ML estimates.

ML-r2SCAN with HSE06 band edges run on ordered BeSiAs0.5P1.5 (C2), Al_{Be} defect (remark: further charges may be stable) finished: (0/+1) charge transition level above the VBM = 1.63 eV
ML-r2SCAN with HSE06 band edges run on Ba5Pt2O9 (P321), Cl_{O} defect (remark: further charges may be stable) finished: (0/+1) charge transition level above the VBM = 1.58 eV
ML-DD-RSH-CAM run on MgSe (P6_3mc), F_{Se} defect (remark: further charges may be stable) finished: (0/+1) charge transition level above the VBM = 3.64 eV
ML-r2SCAN with HSE06 band edges run on Sr3Al2Si3O12 (Ia-3d), Si vacancy (remark: further charges may be stable) finished: (0/+1) charge transition level above the VBM = 2.16 eV
ML-r2SCAN with HSE06 band edges run on rhombohedral RbDyO2 (R-3m, rhombohedral), ruthenium at the dysprosium position (remark: further charges may be stable; 4f levels left out) finished: (0/+1) charge transition level above the VBM = 2.10 eV
ML-r2SCAN with HSE06 band edges run on BaY2Si2O7F2 (P-1), N_{O} defect (remark: further charges may be stable) finished: (0/+1) charge transition level above the VBM = 1.35 eV
ML-r2SCAN+rVV10 with HSE06 band edges run on AgScTe2S6 (P-31c), P_{S} defect (remark: further charges may be stable) finished: (0/+1) charge transition level above the VBM = 0.34 eV
ML-r2SCAN with HSE06 band edges run on ScTaO4 (I41/amd), interstitial Li (remark: further charges may be stable) finished: (0/+1) charge transition level above the VBM = 4.93 eV
ML-r2SCAN with HSE06 band edges run on BaMgO2 (P3_121), Ba_{i} defect (remark: further charges may be stable) finished: (0/+1) charge transition level above the VBM = 4.64 eV
ML-HSE06 run on Sr(NH3)2I2 (C2/m), N vacancy (remark: further charges may be stable) finished: (0/+1) charge transition level above the VBM = 2.23 eV
ML-HSE06 run on BaZn2As2 (Pnma), vanadium-on-Zn substitution (remark: further charges may be stable) finished: (0/+1) charge transition level above the VBM = 0.27 eV
ML-DD-RSH-CAM run on Au2O3 (Fdd2), Cl_{O} defect (remark: further charges may be stable) finished: (0/+1) charge transition level above the VBM = 2.00 eV